These calculated values have been blurred a little, so none is exact

| formula | symmetry | case | method | remark | result |
|---|---|---|---|---|---|
| alpha-Al$_{2}$O$_{3}$ | R-3c, rhombohedral | V$_{\mathrm{O}}$-Ga$_{\mathrm{Al}}$ associate | approximate DFT-HSE06 | some electrons of Ga_Al(-2) may be the host's own | association energy (Fermi level at the conduction band minimum, energy cost of separating the pair) 0.95 eV |
| 4H-SiC | P6$_{3}$mc, hexagonal | F$_{\mathrm{C}}$-B$_{\mathrm{C}}$ associate | approximate DFT-HSE06 | - | association energy (neutral pair from neutral constituents, energy cost of separating the pair) 3.1 eV |
| monoclinic ZrO2 | P21/c | Si on Zr's site next to Ti on Zr's site | approximate DFT-HSE06 | - | association energy ((Si$_{\mathrm{Zr}}$–Ti$_{\mathrm{Zr}}$)$^{0}$ formed from Si$_{\mathrm{Zr}}^{0}$ + Ti$_{\mathrm{Zr}}^{0}$, energy cost of separating the pair) 0.6 eV |
| h-BN | - | C$_{\mathrm{N}}$-C$_{\mathrm{B}}$ associate | approximate DFT-HSE06 | - | association energy (Fermi level in the middle of the gap, energy cost of separating the pair) 2.98 eV |
| orthorhombic HfO$_{2}$ | Pca2$_{1}$, orthorhombic | V$_{\mathrm{O}}$-N$_{\mathrm{O}}$ associate | approximate DFT-HSE06 | a level of N_O–v_O may be missing | association energy ((N$_{\mathrm{O}}$–V$_{\mathrm{O}}$)$^{-}$ formed from N$_{\mathrm{O}}^{-}$ + V$_{\mathrm{O}}^{0}$, energy cost of separating the pair) 0.48 eV |
| HfZrO4 | Pc | F on O's site next to Ga on Hf's site, an ordered alloy | approximate DFT-HSE06 | the host may rearrange around F_O–Ga_Hf(-2) | association energy ((F$_{\mathrm{O}}$–Ga$_{\mathrm{Hf}}$)$^{2-}$ formed from F$_{\mathrm{O}}^{-}$ + Ga$_{\mathrm{Hf}}^{-}$, energy cost of separating the pair) 0.68 eV |
| monoclinic Ga$_{2}$O$_{3}$ | - | Li$_{\mathrm{Ga}}$-Fe$_{\mathrm{Ga}}$ associate | approximate DFT-HSE06 | - | association energy ((Fe$_{\mathrm{Ga}}$–Li$_{\mathrm{Ga}}$)$^{2-}$ formed from Fe$_{\mathrm{Ga}}^{0}$ + Li$_{\mathrm{Ga}}^{2-}$, energy cost of separating the pair) -0.01 eV |
| GaN | - | F$_{\mathrm{N}}$-Cd$_{\mathrm{Ga}}$ associate | approximate DFT-HSE06 | - | association energy (Fermi level in the middle of the gap, energy cost of separating the pair) 1.32 eV |
| α-SnO | - | V$_{\mathrm{O}}$-V$_{\mathrm{O}}$ associate | approximate DFT-HSE06 | - | association energy (Fermi level at the valence band maximum, energy cost of separating the pair) -0.16 eV |
| cubic In$_{2}$O$_{3}$ | - | O$_{\mathrm{i}}$-O$_{\mathrm{i}}$ associate | approximate DFT-HSE06 | - | association energy ((O$_{\mathrm{i}}$–O$_{\mathrm{i}}$)$^{+}$ formed from O$_{\mathrm{i}}^{0}$ + O$_{\mathrm{i}}^{+}$, energy cost of separating the pair) -0.08 eV |
| Si | - | Si$_{\mathrm{i}}$-Se$_{\mathrm{Si}}$ associate | approximate DFT-HSE06 | Se_Si–Si_i(0) has rearranged away from the named sites | association energy ((Se$_{\mathrm{Si}}$–Si$_{\mathrm{i}}$)$^{0}$ formed from Se$_{\mathrm{Si}}^{0}$ + Si$_{\mathrm{i}}^{0}$, energy cost of separating the pair) 3.28 eV |
| AlN | - | Zn$_{\mathrm{Al}}$-Ca$_{\mathrm{Al}}$ associate | approximate DFT-HSE06 | - | association energy ((Ca$_{\mathrm{Al}}$–Zn$_{\mathrm{Al}}$)$^{2-}$ formed from Ca$_{\mathrm{Al}}^{-}$ + Zn$_{\mathrm{Al}}^{-}$, energy cost of separating the pair) -0.8 eV |